Please note that all values here are machine-learned estimates of the indicated method's results, not actual calculations or measurements. Some random noise has been added.

This section concerns Nb at an interstitial site at the interface that Si (100) forms with La2Ni3 (remark: an idealized interface), whose dopant segregation energy in surrogate r2SCAN is -2.2 eV.
Using surrogate r2SCAN, we find that the interface segregation energy for Cr at an interstitial site at the interface of Si (100) with an overlayer of ScRh3 (remark: an idealized interface) is about -1.2 eV.
As for an interface between Re and Si (100) containing an interstitial Cr atom (remark: an idealized interface), the segregation energy (best interface site versus semiconductor bulk, negative values favour pile-up) with surrogate r2SCAN comes out at about -2.0 eV.
The predicted segregation energy (minimum dopant energy over interface sites minus its energy within the semiconductor) for the C49-TiSi2/SiGe (110) interface with Co at an interstitial site (remark: an idealized interface), using surrogate r2SCAN, is -3.4 eV.
Entry for an interface between RhGe (MnP type) and SiGe (110) containing a single P atom replacing Si (remark: an idealized interface): surrogate r2SCAN segregation energy (dopant energy at the best interface site minus that inside the semiconductor) = -1.1 eV.
Surrogate r2SCAN dopant segregation energy (positive if the dopant prefers the semiconductor interior to every interface site) for the Te-on-Si substitution at the interface of Si (111) with an overlayer of Rh2Si (remark: an idealized interface): -2.2 eV.
For the N interstitial in the interfacial region of CoSi2/Ge (110) (remark: an idealized interface), the surrogate r2SCAN interfacial dopant segregation energy is -1.7 eV.
Density functional theory with surrogate r2SCAN puts the best-site segregation energy (interface minus semiconductor interior) for one B atom in an interstitial position at the boundary between Si (110) and a film of Ni3Ge (remark: an idealized interface) at -3.6 eV.
The table lists the surrogate r2SCAN segregation energy for a single S atom replacing Si placed at the amorphous HfO2-on-Si (100) interface (remark: an idealized interface; a learned potential made the glass) as -1.14 eV.
Method: surrogate r2SCAN; property: segregation energy (best interface site versus semiconductor bulk, negative values favour pile-up); structure: an extra S atom between lattice sites at the plane of contact between Be5Au and Si (100) (remark: an idealized interface); value: -2.95 eV.
What does surrogate r2SCAN give for the segregation energy (best interface site versus semiconductor bulk, negative values favour pile-up) of Zr5Ge3 (Mn5Si3 type) on Si (111) with a single Zn atom replacing Si at the interface (remark: an idealized interface)? about -1.6 eV.
[surrogate r2SCAN] The segregation energy per atom (most stable interface position minus a position inside the semiconductor) for the TaSi2/SiGe (110) interface with the N-on-Si substitution (remark: an idealized interface) is about -2.2 eV.
